To the reader: each result here is what a machine-learned model estimates the named functional would give, not a calculation or measurement. Some random noise has been added.

According to estimated HSE06, the pair stabilization energy (energy saved by combining two neutral defects into a neutral complex) for a single Zn atom replacing B directly beside a single Na interstitial in BN (P63/mmc) equals 5.2 eV.
In the case of the CoSi/Si(110) interface with interstitial Ru (remark: an idealized interface), the segregation energy from estimated r2SCAN is about -3.1 eV.
We consider wurtzite-type BeO(11-20) coated with Os(0001), with S at 0.92 monolayer coverage at the boundary (remark: not checked against measurements), for which the estimated r2SCAN relaxed interfacial work of separation is 0.1 J/m².
The entry for a complex of the Pt-on-Si substitution and a single P atom replacing O at nearest-neighbour separation in HfSiO4 (I41/amd) records the estimated HSE06 neutral-pair binding energy (positive when the pair is more stable than its separate neutral parts) as 3.6 eV.
The estimated r2SCAN result for the bulk-to-interface transfer energy (dopant energy at the best interface site minus that in the semiconductor) of the Ta/Si(110) heterointerface hosting an interstitial B atom (remark: an idealized interface) is -3.7 eV.
With estimated r2SCAN+rVV10, the separation energy per unit area (after relaxation, impurity kept on the side that minimizes the energy) for NiAl(110) on N-ended TaN(11-21) (ε-TaN structure) with a sheet density of 5.7e14 Si atoms per cm² trapped beneath the film (remark: this method has passed no lab check, and failed one on pairs that react) is about 2.53 J/m².
At the estimated HSE06 level, the pair binding energy for a defect pair in fluorite CaF2 with one Pt atom in an interstitial position next to an interstitial W atom (remark: all defects neutral) is 1.88 eV.
System: the Au_i defect added to a cluster of two Ge substituted next to a vacancy in Si; functional: estimated HSE06; interstitial binding energy (relative to the existing neutral cluster and a distant neutral interstitial, positive if bound): 5.52 eV.
For a system consisting of a defect pair in Si (Fd-3m) with an extra Ti atom between lattice sites next to a single Zr interstitial, the estimated HSE06 complex binding energy (sum of the two neutral formation energies minus that of the neutral pair) is 0.95 eV.
For substitutional La on the Mo site next to Cl on the Se sublattice in monolayer MoSe2, the pair stabilization energy (energy saved by combining two neutral defects into a neutral complex) expected from estimated HSE06 is 2.35 eV.
Entry for O at an interstitial site in the first coordination shell of one Ti atom in an interstitial position in germanium: estimated HSE06 complex binding energy (sum of the two neutral formation energies minus that of the neutral pair) = about 1.3 eV.
